Crystal  Space group  Functional  Hole mass (in the ab plane) [m_e]
MnO<sub>12</sub>P<sub>3</sub>U<sub>2</sub>  R-3c  ML-r2SCAN+U  26.3
ClNaO<sub>2</sub>  P4<sub>2</sub>/ncm  ML-r2SCAN+rVV10  3.4
barium manganese hafnium oxide Ba<sub>3</sub>Mn<sub>2</sub>HfO<sub>9</sub>  P6<sub>3</sub>/mmc  ML-r2SCAN+U  1.95
Br<sub>2</sub>CsINpS  I-4m2  ML-r2SCAN+rVV10  2.79
LiAgI2  P3m1  ML-r2SCAN+rVV10  1.18
thorium sulfide ThS<sub>2</sub>  P-3m1  ML-r2SCAN+rVV10  3.1
cesium cadmium chloride Cs<sub>3</sub>Cd<sub>2</sub>Cl<sub>7</sub>  I4/mmm  ML-r2SCAN+rVV10  1.38
Ba3Na2Fe3O13  P4mm  ML-DFT (r2SCAN)  4.2
sodium gallium tungsten oxide Na<sub>5</sub>GaW<sub>4</sub>O<sub>16</sub>  I4<sub>1</sub>/a  ML-DFT (r2SCAN)  16.4
cesium mercury palladium chloride Cs<sub>2</sub>HgPdCl<sub>6</sub>  I4/mmm  ML-r2SCAN+rVV10  1.45
magnesium cadmium iron oxide MgCdFe<sub>4</sub>O<sub>8</sub>  R3m  ML-r2SCAN+U  2.52
sodium strontium vanadium oxide Na<sub>2</sub>SrV<sub>4</sub>O<sub>12</sub>  P4/nbm  ML-DFT (r2SCAN)  7.6
HfN<sub>2</sub>S<sub>2</sub>Y<sub>2</sub>  I4/mmm  ML-DFT (r2SCAN)  0.32
silver zinc fluoride AgZnF<sub>6</sub>  P-31c  ML-DFT (r2SCAN)  4.3
barium copper tungsten oxide Ba<sub>2</sub>CuWO<sub>6</sub>  I4/mmm  ML-DFT (r2SCAN)  2.04
CIn<sub>4</sub>O<sub>8</sub>SnTl<sub>4</sub>  I-4  ML-DFT (r2SCAN)  2.76
BiIO  P4/nmm  ML-r2SCAN+rVV10  0.58
LiClO2  P42/ncm  ML-r2SCAN+rVV10  3.2
francium silver bromide Fr<sub>2</sub>AgBr<sub>7</sub>  I4/mmm  ML-r2SCAN+rVV10  0.51
Cs3MgMn2Cl9  P-3m1  ML-r2SCAN+rVV10  4.0
Rb2Li2TeSe  P4mm  ML-r2SCAN+rVV10  0.70
cesium tungsten iodide Cs<sub>3</sub>W<sub>2</sub>I<sub>9</sub>  P6<sub>3</sub>/mmc  ML-r2SCAN+U+rVV10  1.67
As<sub>3</sub>F<sub>3</sub>O<sub>12</sub>Sr<sub>5</sub>TeZr  P6<sub>3</sub>/m  ML-DFT (r2SCAN)  11.1
radium copper sulfide RaCu<sub>2</sub>S<sub>2</sub>  I4/mmm  ML-DFT (r2SCAN)  1.16
potassium silver vanadium fluoride KAg<sub>2</sub>VF<sub>6</sub>  R-3m  ML-r2SCAN+U  12.6
GeHfS<sub>4</sub>  I4<sub>1</sub>/a  ML-DFT (r2SCAN)  1.01
S<sub>2</sub>SeY<sub>2</sub>  P-3m1  ML-r2SCAN+rVV10  1.10
Ba<sub>16</sub>O<sub>48</sub>Ti<sub>12</sub>WZr<sub>3</sub>  R3m  ML-DFT (r2SCAN)  5.6
RbLiSeO4  P63  ML-DFT (r2SCAN)  13.3
sodium calcium aluminum antimonide Na<sub>3</sub>Ca<sub>3</sub>AlSb<sub>4</sub>  P6<sub>3</sub>mc  ML-r2SCAN+rVV10  0.89
As<sub>2</sub>K<sub>4</sub>O<sub>10</sub>U  P4<sub>2</sub>/nmc  ML-DFT (r2SCAN)  10.6
NaHoTe2  R-3m  ML-r2SCAN+rVV10  0.44